bismuth tungsten oxide BiW2O6 in C2/c by ML-HSE06 => predicted band gap 0.00 eV
BiGeAsBr2 in R3m by ML-HSE06+D3 => predicted band gap 0.91 eV
copper cadmium vanadium oxide Cu5CdV2O12 in Pn-3 by ML-HSE06 => predicted band gap 0.08 eV
MgScRhO6 in P42nm by ML-HSE06 => predicted band gap 0.85 eV
calcium actinium oxide Ca3Ac2O6 in I4/mmm by ML-HSE06 => predicted band gap 3.67 eV
VCo2SbTe7W in P3m1 by ML-HSE06 => predicted band gap 0.15 eV
YZn(CN2)N in R3m by ML-DD-r²SCANH with spin-orbit coupling => predicted band gap 4.66 eV
Nb3Bi4I5Cl8O7 in Cc by ML-HSE06 => predicted band gap 2.10 eV